Ca3Tl2FeI3O6 [Pca21] | ML-r2SCAN+U | hole mass: 1.49 m_e
amorphous Hf64Si23Al13 oxide | ML-r2SCAN+rVV10 (remark: a learned potential made the glass) | Young's modulus: 126 GPa
MnMoO4 (manganese molybdate) [No. 63], V_O migration, ion charge: -2, path: the easiest | ML-HSE06 on a learned potential's paths | migration barrier: 0.81 eV
WSi2N4 monolayer supported on Pd (111) | ML-r2SCAN+rVV10 | unrelaxed work of separation: 0.62 J/m²